A fitted model's guesses (not simulated directly)

ML-DFT-r2SCAN gives Ga1 La7 O24 Pb1 Sc7 (001) (space group P1, #1) a γ_surf of 1.22 J/m^2. ML-DFT-r2SCAN gives the (110) surface of MgNb3Cr12Ge11 (space group I4/mcm) a γ_surf of 1.38 J/m^2. ML-DFT-r2SCAN gives Ga5 Os8 Re2 Ta5 (11-20) (space group P3m1, #156) a γ_surf of 2.78 J/m^2. ML-DFT-r2SCAN gives Fe1 Pd14 W1 (103) (space group P4/mmm, #123) a γ_surf of 1.79 J/m^2.